Estimates, from a fitted model

For each compound: ML-estimated fundamental gap [electron-volts]; ML-estimated elastic modulus E [GPa]
Na2Si2Hg3O0.16S7.84 | 2.85, 36.7
NaP4IO6 | 4.38, 35.5
Cs2Bi2Se5 | 1.02, 29.9
AgB(CO3)(OH)2 | 4.32, 36.6
Mg1.92Cd0.08Te3O8 | 4.03, 73
P0.8Pt0.2 | 0.44, 232
KTa3(SeO6)2 | 3.98, 94
monoclinic Na2Ni3Te4O12 (C2/c, no. 15) | 3.50, 72
SmSbO4 (samarium orthoantimonate) | 4.13, 170
tetragonal ZnBiBrO2 (I4/mmm, no. 139) | 2.94, 60
LiIn0.7Ga0.3O2 | 4.24, 143
SrScAgS3 | 2.31, 85
NaAl3Se5 | 3.52, 35.3
Na0.05Li2.95IWO4 | 4.22, 46.0
Rb2HgSe2(H2O)2 | 2.33, 21.7
GdFeTe3O9 | 2.77, 80
CeLaO3 (Pnma) | 2.71, 140
Rb2Gd3.41Tb0.59Cu4S9 | 2.01, 75
Pb0.8Sr0.2Se | 0.69, 65
Ca2CdSe3 | 2.71, 59
Li0.25Na0.75MgSb | 1.00, 46.7
Lu0.75Er0.25VO4 | 3.66, 144
Rb0.4Na1.6Ge2Te5 | 1.08, 19.5
Sb4S4.8Se0.2 | 1.46, 36.5